Estimated by a model fitted to DFT

| Formula | Functional | Remark | Result |
|---|---|---|---|
| CoAl(110)/CaTiO3(001) | ML-estimated r2SCAN+rVV10 | this method failed a lab check: a work of adhesion's change between two substrates | work of separation (WoS) 1.09 J/m2 |
| Ni(111)/WSi2(101) | ML-estimated r2SCAN+rVV10 | this method has passed no lab check, and failed one on pairs that react | work of separation (WoS) 4.46 J/m2 |
| Li(111) on a NbRuSb(110) substrate | ML-estimated r2SCAN+rVV10 | this method failed a lab check: work of separation | work of interfacial separation 2.03 J/m2 |
| Pb(001)/Mo-terminated Mo2B(001) | ML-estimated r2SCAN+rVV10 | this method has passed no lab check, and failed one on pairs that react | work of separation (WoS) 2.15 J/m2 |
| Ir2Si(001) on a NdRhO3(100) substrate | ML-estimated r2SCAN+rVV10 | this method failed a lab check: work of separation | work of interfacial separation 2.93 J/m2 |
| SrHg(110) on an Er(0001) substrate | ML-estimated r2SCAN+rVV10 | - | work of interfacial separation 1.69 J/m2 |
| Pm-3m ThRh3(111) on P6/mmm SrAg5(0001) | ML-estimated r2SCAN+rVV10 | - | work of interfacial separation 2.58 J/m2 |
| Ir3Si4(100) on a Th2N2Te(101) substrate | ML-estimated r2SCAN+rVV10 | this method failed a lab check: work of separation | work of interfacial separation 1.68 J/m2 |
| P63mc BeO(10-10) on R-3m NaErS2(0001) | ML-estimated r2SCAN+rVV10 | - | work of interfacial separation 0.36 J/m2 |
| Fm-3m Co2MnSi(111) on R3m NiS(02-21) | ML-estimated r2SCAN+rVV10 | - | work of interfacial separation 3.3 J/m2 |
| YB2(10-11) on a HfSe2(0001) substrate | ML-estimated r2SCAN+rVV10 | this method failed a lab check: work of separation | work of interfacial separation 0.96 J/m2 |
| hexagonal BN(0001) on a Cs2PtCl6(111) substrate | ML-estimated r2SCAN+rVV10 | - | work of interfacial separation 0.29 J/m2 |